# Machine-learning estimates for materials that may not exist

| Crystal | Symmetry | Theory | Formation energy [eV per atom] |
|---|---|---|---|
| TlCd2AlO6H4F2 | #1 | ML-HSE06+D3 | -1.60 |